Formula, Theory, Unrelaxed work of separation [J/m²]
In(001)–single-layer HfS2 interface, ML-r2SCAN+rVV10, 0.5